ML-DFT (r2SCAN) predicts that ZrNbVAg2Sn2 [R3, No. 146] has a Weiss constant θ of -330 K.

ML-r2SCAN+rVV10 predicts that C20H28VSc4O12 [P-1, No. 2] has a Weiss constant θ of -3 K.